Surrogate-model predictions for possibly hypothetical materials (not first-principles results).

We ran ML-DFT (r2SCAN) on NiAs on diamond(111) and found that its interface energy per unit area is 3.46 J m⁻².
We ran ML-DFT (r2SCAN) on 4H-SiC(0001) with a ZrZn overlayer and found that its interface energy per unit area is 1.62 J m⁻².